Machine-learning estimates, not calculations

[surrogate hybrid DFT (HSE06)] beta-Ga2O3 [C2/m], Y on Ga's site next to interstitial Cr (remark: shallow levels aren't counted): (+3/+2) charge transition level above the VBM = 1.33 eV
[ML-predicted hybrid DFT (HSE06)] fluorite CaF2, Br_F–N_i (remark: shallow levels aren't counted): (0/−1) charge transition level above the VBM = 4.63 eV
[surrogate hybrid DFT (HSE06)] h-BN [P6_3/mmc], C_B–Ga_B (remark: shallow levels aren't counted): (0/−1) charge transition level above the VBM = 4.72 eV
[ML-estimated hybrid DFT (HSE06)] baddeleyite-type HfO2, B_Hf–Mn_i (remark: shallow levels aren't counted): (−2/−3) charge transition level above the VBM = 5.45 eV
[ML-predicted hybrid DFT (HSE06)] baddeleyite (ZrO2), Sb_Zr–O_i (remark: shallow levels aren't counted): (+2/+1) charge transition level above the VBM = 0.86 eV
[ML-predicted hybrid DFT (HSE06)] HfZrO4 [Pc], Ta_Zr–Hf_i, ordered mixed crystal (remark: shallow levels aren't counted): (0/−1) charge transition level above the VBM = 4.74 eV
[ML-hybrid DFT (HSE06)] HfSiO4 [I4_1/amd], Ti_Hf–Mn_i (remark: shallow levels aren't counted): (+2/+1) charge transition level above the VBM = 2.53 eV
[ML-estimated hybrid DFT (HSE06)] theta-Al2O3 [C2/m], As_O–W_Al (remark: shallow levels aren't counted): (+2/+1) charge transition level above the VBM = 2.77 eV
[ML-hybrid DFT (HSE06)] 3C-SiC [F-43m], B_C–Sc_C (remark: shallow levels aren't counted): (+2/+1) charge transition level above the VBM = 0.41 eV
[ML-predicted hybrid DFT (HSE06)] α-quartz SiO2 [P3221], Cu on Si's site next to Zn on Si's site (remark: shallow levels aren't counted): (+1/0) charge transition level above the VBM = 0.46 eV
[ML-hybrid DFT (HSE06)] wurtzite AlN [P63mc], Ba on Al's site next to Be on Al's site (remark: shallow levels aren't counted): (−1/−2) charge transition level above the VBM = 2.54 eV
[ML-estimated hybrid DFT (HSE06)] InGaZnO4 [P2/m], Nb on Zn's site next to interstitial Fe, an ordered alloy (remark: shallow levels aren't counted): (+4/+3) charge transition level above the VBM = 1.43 eV
[estimated hybrid DFT (HSE06)] hexagonal GaN, I_N–La_Ga (remark: shallow levels aren't counted): (+2/0) charge transition level above the VBM = 2.91 eV
[estimated hybrid DFT (HSE06)] bixbyite In2O3 [Ia-3], Ca on In's site next to F on O's site (remark: shallow levels aren't counted): (+1/0) charge transition level above the VBM = 0.33 eV
[ML-predicted hybrid DFT (HSE06)] zinc-blende ZnSe [F-43m], Zr_Zn–V_Zn (remark: shallow levels aren't counted): (+2/+1) charge transition level above the VBM = 0.03 eV
[ML-estimated hybrid DFT (HSE06)] beta-Si3N4, Te_N–Ti_Si (remark: shallow levels aren't counted): (−1/−2) charge transition level above the VBM = 5.53 eV
[estimated hybrid DFT (HSE06)] cubic Y2O3 [Ia-3], C_Y–Li_Y (remark: shallow levels aren't counted): (−3/−5) charge transition level above the VBM = 5.27 eV
[ML-predicted hybrid DFT (HSE06)] c-Si, As_Si–Na_i (remark: shallow levels aren't counted): (+2/0) charge transition level above the VBM = 0.87 eV
[estimated hybrid DFT (HSE06)] 2H-WS2 [P6_3/mmc], Al_W–Hf_W (remark: shallow levels aren't counted): (−1/−2) charge transition level above the VBM = 0.49 eV
[ML-hybrid DFT (HSE06)] zinc-blende InP [F-43m], C_P–Mo_In (remark: shallow levels aren't counted): (+2/+1) charge transition level above the VBM = 0.55 eV